ML-r2SCAN meta-GGA predicts that ErNbN2 in R-3m has a shear modulus of 156 GPa.

ML-r2SCAN+rVV10 predicts that orthorhombic Bi₃B₅O₁₂ in Pnma (remark: without LO-TO splitting) has a highest zone-center phonon frequency of 1455 cm-1.

ML-r2SCAN+rVV10 predicts that orthorhombic Cu₂MgSiSe₄ (110)/tetragonal Cu₂ZnGeS₄ (110) (remark: this method failed a lab check) has a work of separation of 0.5 J/m².

an ML model of a learned potential gives Si₀.₆₆Mg₀.₃₄OxNy glass (N/(N+O) = 0.35) a density of 2.7 g/cm³.